Y4CoGe8 (Pmm2) | ML-r²SCAN | interband imaginary permittivity ε″ at 5 eV 9.9
YRu2RhN (Cmcm) | ML-r²SCAN | interband imaginary permittivity ε″ at 5 eV 7.69
CaMg₃Au₂ (Pmc2₁) | ML-r²SCAN | interband imaginary permittivity ε″ at 5 eV 3.26
AlPt₃ (I4/mmm) | ML-r²SCAN | interband imaginary permittivity ε″ at 5 eV 6.53